{"formula": "(1 0 -1) Fe1 O1 Ti4 surface", "sg": "C2/c", "xc": "ML-r²SCAN", "work function Φ [eV]": 3.5}